| Formula | Symmetry | Case | Method | Median mean free path (MFP) of heat-conducting phonons [nm] |
|---|---|---|---|---|
| cubic K2SeBr6 | No. 225 | T = 300 K | ML-r2SCAN+rVV10 | 2.59 |
| CaC2O2N2 | Cc | at 300 K | ML-r2SCAN meta-GGA | 2.63 |
| orthorhombic MgNi2W3O12 | No. 25 | T = 300 K | ML-r2SCAN+U | 28.9 |
| triclinic RuAs3O9 | No. 2 | T = 300 K | ML-r2SCAN meta-GGA | 35.3 |
| Rb4B9S9 | P-1 | at 300 K | ML-r2SCAN meta-GGA | 8.0 |
| triclinic VTeO4F | No. 2 | T = 300 K | ML-r2SCAN meta-GGA | 10.9 |
| hexagonal Sc2Be3C3 | No. 193 | T = 300 K | ML-r2SCAN meta-GGA | 38 |
| MgCd3Se4 | I-42m | at 300 K | ML-r2SCAN+rVV10 | 127 |
| rhombohedral CeOI2 | No. 160 | T = 300 K | ML-r2SCAN+U | 21.5 |
| Ba2NiTeO6 | Fm-3m | at 300 K | ML-r2SCAN+U | 28.1 |
| tetragonal BaTcO3 | No. 122 | T = 300 K | ML-r2SCAN meta-GGA | 22.2 |
| orthorhombic Cs2KPaSe4 | No. 24 | T = 300 K | ML-r2SCAN+rVV10 | 6.4 |
| triclinic Rb5Ge3AtO12 | No. 2 | T = 300 K | ML-r2SCAN meta-GGA | 8.0 |
| triclinic Ga2CaMnO6 | No. 1 | T = 300 K | ML-r2SCAN+U | 47 |
| triclinic LaVO2(O2) | No. 2 | T = 300 K | ML-r2SCAN+U | 17.0 |
| CsCuVO4 | Pna21 | at 300 K | ML-r2SCAN+U | 4.1 |
| SrGa2O4 | Ama2 | at 300 K | ML-r2SCAN meta-GGA | 3.8 |
| orthorhombic Ba2TeO5 | No. 51 | T = 300 K | ML-r2SCAN meta-GGA | 8.0 |
| monoclinic La2Zn2O5 | No. 12 | T = 300 K | ML-r2SCAN meta-GGA | 14.5 |
| Sr5Li3Tm3Nb2O16 | P4212 | at 300 K | ML-r2SCAN+U | 20.9 |
| monoclinic Pr3Si2O7Cl3 | No. 4 | T = 300 K | ML-r2SCAN meta-GGA | 23.3 |
| trigonal AlSnO3 | No. 162 | T = 300 K | ML-r2SCAN+rVV10 | 184 |
| monoclinic BaCaTi2Sn2O10 | No. 4 | T = 300 K | ML-r2SCAN meta-GGA | 24.7 |
| AgTa3O8 | Ibam | at 300 K | ML-r2SCAN meta-GGA | 2.03 |